compound & symmetry & functional & estimated minimum direct band gap [eV] \\
\hline
orthorhombic Co2ZnGeS4 & Pnma & ML-HSE06+D3 & 2.2 \\
orthorhombic Ni2SiO4 & Cmmm & ML-r2SCAN+U & 3.7 \\
monoclinic C8H2O4Cl4 & P2_1/c & ML-r2SCAN+rVV10 & 3.3 \\
orthorhombic NaSbS2 & Pnma & ML-hybrid DFT (HSE06) & 2.4 \\
monoclinic Ba2GaO3 & Pc & ML-DFT (r2SCAN) & 2.2 \\
KCu2H3Se2O10 & C2/m & ML-hybrid DFT (HSE06) & 4.2 \\
triclinic InSe3 & P1 & ML-DFT (r2SCAN) & 1.1 \\
trigonal Ca3Mg2MnSi2As6O20 & P-3c1 & ML-hybrid DFT (HSE06) & 4.5 \\
AgMgGaSe3 & P21 & ML-hybrid DFT (HSE06) & 1.9 \\
triclinic In2Sn2RuSe7S & P-1 & ML-hybrid DFT (HSE06) & 0.9 \\
triclinic K5CeCoB2O10 & P-1 & ML-hybrid DFT (HSE06) & 2.2 \\
As2S5 & Fdd2 & ML-r2SCAN+rVV10 & 2.5 \\
tetragonal SrMn2I2O8 & I4_1cd & ML-r2SCAN+U & 1.8 \\
monoclinic RbAgLi6Ti2O8 & C2/m & ML-DFT (r2SCAN) & 3.2 \\
C17H16INO2 & P21 & ML-r2SCAN+rVV10 & 3.2 \\
triclinic C14H18ClPaO2 & P-1 & ML-r2SCAN+rVV10 & 2.4 \\
BCu2ThO4 & C2/m & ML-r2SCAN+U & 2.0 \\
orthorhombic Ba2LaGaSe5 & Cmc2_1 & ML-hybrid DFT (HSE06) & 1.8 \\
CaTh4N6 & C2/m & ML-hybrid DFT (HSE06) & 2.0 \\
triclinic Y3WN5 & P-1 & ML-DFT (r2SCAN) & 1.8 \\
rhombohedral ordered LaGa0.5Al0.5O3 & R-3 & ML-hybrid DFT (HSE06) & 6.0 \\
trigonal KLiMnCl6 & P312 & ML-hybrid DFT (HSE06) & 2.4 \\
BaY2Te4 & I-42d & ML-hybrid DFT (HSE06) & 1.8 \\
monoclinic La2Sc3Rh3O12 & Pm & ML-DFT (r2SCAN) & 1.3 \\